Estimated by a model fitted to DFT

θ-Al2O3 (space group C2/m), Mn on Al's site next to N on O's site
functional: ML-predicted HSE06
E_bind ((Mn_Al–N_O)^{-2} from Mn_Al^{-1} + N_O^{-1}, > 0 is attractive): -0.83 eV

m-hafnium(IV) oxide, nitrogen–tellurium complex (N_O–Te_O)
functional: ML-estimated HSE06
E_bind ((N_O–Te_O)^{+5} from N_O^{+3} + Te_O^{+2}, > 0 is attractive): 1.75 eV

wurtzite GaN (space group P63mc), S on N's site next to Ti on Ga's site
functional: surrogate HSE06
E_bind ((S_N–Ti_Ga)^{+2} from S_N^{+1} + Ti_Ga^{+1}, > 0 is attractive): -0.55 eV

3C-carborundum, lithium–nitrogen complex (Li_i–N_i)
functional: surrogate HSE06
E_bind (neutral defects, > 0 is attractive): 2.07 eV